Estimates, from a fitted model

For each compound: ML-estimated Debye temperature [kelvin]; ML-estimated formation enthalpy [eV/atom]; ML-estimated shear modulus G [gigapascals]; ML-estimated thermal conductivity [W/(m K)]; ML-estimated bulk modulus [GPa]
Na$_{0.17}$Ga$_{0.014}$Si$_{1.83}$Al$_{0.98}$ 490 -0.05 42 13.5 78
Mg(PtSb)$_6$ 220 -0.53 39 11.5 130
HfAlFe2 [Fm-3m] 440 -0.35 100 14.6 170
TlFe2S2 210 -0.45 20 1.71 45
MnTi$_4$Si 490 -0.47 80 6.9 140
PrRh4P12 500 -0.72 90 6.6 160
CaPd$_2$S$_2$ 270 -1.00 32 12.9 90
Fe$_{0.02}$Co$_{1.23}$Ge 400 -0.20 79 6.5 170
Rb$_2$ZnBi$_2$P$_4$O$_{15}$ 320 -2.21 29 1.18 49
Ti$_3$Co$_7$ [I$\bar{4}$3m] 380 -0.31 61 12.7 190
TbTl$_6$ 110 -0.17 11 26.2 43
YbPtSi3 330 -0.72 57 16.0 130
OsAu2 240 0.30 65 38.3 230
Cu0.85Ir4As11.9Ge0.1 330 -0.40 73 7.2 150
Sr$_3$O$_{14}$ 280 -1.08 15 1.53 39
SnOMnSe 220 -1.08 21 1.58 42
YGa2Ir3 330 -0.66 90 15.5 190
SrMn$_5$S$_6$ 290 -1.24 27 1.91 54
Ca$_{0.64}$Sr$_{0.36}$Pd$_3$P 230 -0.85 43 15.4 110
Ge$_{17}$La$_2$ 300 -0.22 39 14.3 73
Nb$_{0.04}$Ta$_{0.96}$ 260 -0.03 68 53 200
PrB2Pd3 330 -0.57 59 19.9 160
ErW$_2$ 260 0.01 70 20.2 180
NdNi2P2 410 -1.04 78 20.8 120
CsLaP$_2$S$_7$ 210 -1.13 11 0.79 21
Nb$_{0.63}$Zr$_{0.37}$ 200 -0.05 24 15.5 130
Ba$_4$Ge$_5$ 200 -0.66 18 1.09 36
DyFe10W2 380 0.00 80 7.9 180
Ca$_2$Ag$_6$P$_5$ 230 -0.40 33 13.0 71
Ta$_{0.81}$Co$_{0.94}$SbRh$_{0.06}$ 320 -0.33 73 3.39 150
Al$_3$Te$_3$As 240 -0.63 21 2.23 39
TiCu$_2$ [P6$_3$/mmc] 370 -0.12 54 27.4 130